ScCrMnC2 in C2/m was studied in ML-r2SCAN meta-GGA, where its frequency of the highest phonon mode equals 739 cm^-1.
cubic Tl3NbSe4 in No. 217 was studied in ML-r2SCAN+rVV10 shifted to the HSE06 gap, where its direct absorption onset at α = 1 μm⁻¹ equals 2.71 eV.